Machine-learning estimates, not calculations

I4/mmm Ba2ZrO4(110) on F-43m ZnS(110) was studied in ML-r2SCAN+rVV10, where its work of separation (WoS) equals 1.03 J/m2.

the Pd7Se2 (10-1)/Mo2B (101) interface was studied in ML-r2SCAN+rVV10, where its work of separation (WoS) equals 4.19 J/m2.

Immm Sr2PdO3(101) on R-3m Al4C3(0001) was studied in ML-r2SCAN+rVV10, where its work of separation (WoS) equals 0.92 J/m2.

Within ML-r2SCAN+rVV10, Fm-3m Ni(110) on P213 FeSi(110) (remark: this method failed a lab check: work of separation) is found to have a work of separation (WoS) of 4.43 J/m2.

Within ML-r2SCAN+rVV10, Fm-3m Pt(100) on Fm-3m Ag(110) is found to have a work of separation (WoS) of 3.29 J/m2.

Within ML-r2SCAN+rVV10, the Pt (110)/Ti3Al (0001) interface is found to have a work of separation (WoS) of 5.76 J/m2.

Within ML-r2SCAN+rVV10, R-3m Sb(0001) on R-3m Sb2Te3(0001) (remark: this method failed a lab check: work of separation) is found to have a work of separation (WoS) of 0.39 J/m2.

the Na (110)/InGaO3 (11-20) interface was studied in ML-r2SCAN+rVV10 (remark: this method failed a lab check: work of separation), where its work of separation (WoS) equals 2.11 J/m2.

the Ta2O5 (110)/trigonal La2O3 (0001) interface was studied in ML-r2SCAN+rVV10, where its work of separation (WoS) equals 1.51 J/m2.

the interface between Sc (0001) and ZnF2 (110) was studied in ML-r2SCAN+rVV10 (remark: this method failed a lab check: a work of adhesion's change between two substrates), where its interfacial cleavage energy equals 3.04 J/m2.

Fd-3m SrPd2(100) on P4/mbm KAlF4(001) was studied in ML-r2SCAN+rVV10 (remark: this method failed a lab check: work of separation), where its work of separation (WoS) equals 0.78 J/m2.

Within ML-r2SCAN+rVV10, Pm-3m YPd3(100) on F-43m ZnSe(110) (remark: this method failed a lab check: work of separation) is found to have a work of separation (WoS) of 1.5 J/m2.

the interface between Nb (110) and B-terminated ScB2 (0001) was studied in ML-r2SCAN+rVV10 (remark: this method has passed no lab check, and failed one on pairs that react), where its interfacial cleavage energy equals 7.16 J/m2.

Within ML-r2SCAN+rVV10, Al(111) on CaWO4(001) (scheelite structure) (remark: this method failed a lab check: a work of adhesion's change between two substrates) is found to have an interfacial cleavage energy of 0.49 J/m2.

Within ML-r2SCAN+rVV10, C2/m Nb6C5(021) on R3m MoS2(0001) (remark: this method failed a lab check: work of separation) is found to have a work of separation (WoS) of 1.06 J/m2.

P63/mmc Pt2B(0001) on P-3m1 Ba5Nb4O15(0001) was studied in ML-r2SCAN+rVV10 (remark: this method failed a lab check: work of separation), where its work of separation (WoS) equals 0.75 J/m2.

P6/mmm ZrB2(11-20) on C2/c Pd5B2(100) was studied in ML-r2SCAN+rVV10, where its work of separation (WoS) equals 3.68 J/m2.

Within ML-r2SCAN+rVV10, P-6m2 WN(10-10) on Fm-3m PbF2(110) (remark: this method failed a lab check: work of separation) is found to have a work of separation (WoS) of 0.48 J/m2.

Within ML-r2SCAN+rVV10, the Fe3Al (100)/Na (100) interface is found to have a work of separation (WoS) of 1.13 J/m2.

Within ML-r2SCAN+rVV10, the Pt2Ge (11-21)/InTe (110) interface is found to have a work of separation (WoS) of 1.37 J/m2.

the TiTc (100)/Nb (110) interface was studied in ML-r2SCAN+rVV10, where its work of separation (WoS) equals 5.11 J/m2.

the Cs (100)/CuAl2 (211) interface was studied in ML-r2SCAN+rVV10, where its work of separation (WoS) equals 0.96 J/m2.

Pnnm PtGe2(010) on I4mm BaSrTi2O6(110) [perovskite (100)] was studied in ML-r2SCAN+rVV10 (remark: this method failed a lab check: work of separation), where its work of separation (WoS) equals 1.11 J/m2.

Within ML-r2SCAN+rVV10, P21/m PbTi3O7(100) on R-3m Sb2Te3(0001) is found to have a work of separation (WoS) of 0.29 J/m2.

Within ML-r2SCAN+rVV10, the Cu2GeS3 (010)/AlSb (110) interface is found to have a work of separation (WoS) of 0.76 J/m2.

Within ML-r2SCAN+rVV10, the AcH2 (111)/trigonal GeO2 (10-10) interface (remark: this method failed a lab check: work of separation) is found to have a work of separation (WoS) of 3.58 J/m2.

Within ML-r2SCAN+rVV10, the NaMgF3 (001)/La2Hf2O7 (110) interface is found to have a work of separation (WoS) of 0.83 J/m2.

Within ML-r2SCAN+rVV10, the Pd3S (110)/DyNiSb (110) interface (remark: this method failed a lab check: work of separation) is found to have a work of separation (WoS) of 2.91 J/m2.

Within ML-r2SCAN+rVV10, Cmce CoGe2(110) on I-42d CuInSe2(110) (remark: this method failed a lab check: work of separation) is found to have a work of separation (WoS) of 1.35 J/m2.

the TaTe2 (20-1)/BaNiO3 (10-10) interface was studied in ML-r2SCAN+rVV10 (remark: this method failed a lab check: work of separation), where its work of separation (WoS) equals 0.36 J/m2.

P-3m1 Sb2Te(0001) on P213 CoSi(110) was studied in ML-r2SCAN+rVV10, where its work of separation (WoS) equals 0.85 J/m2.

Within ML-r2SCAN+rVV10, the MgPd (110)/Ga4GeO8 (20-1) interface (remark: this method failed a lab check: work of separation) is found to have a work of separation (WoS) of 0.95 J/m2.